Machine-learning estimates for materials that may not exist.

With an ML model of the study of a defect (r2SCAN, against HSE06's band edges), we obtain for an O_P center in InP (F-43m, cubic) (remark: further charges may be stable) a mid-gap defect formation energy in the most favourable chemical-potential limit of 1.52 eV.
Calculations on Sc2O3-SiO2-MgO glass (37 mol% Sc2O3 and 16.4 mol% MgO, balance SiO2) with ML-r²SCAN (remark: a learned potential made the glass) yield a predicted energy gap including band tails of 4.25 eV.
With ML-r2SCAN+U+rVV10, we obtain for LiMnI4 (P2/m, monoclinic) a formation energy of -0.80 eV atom⁻¹.
Calculations on Cd0.125Zn0.875O/GaN on CdO(10−10) with ML-HSE06+SOC (remark: this method failed a lab check) yield a CBO (GaN relative to Cd0.125Zn0.875O) of 0.32 eV.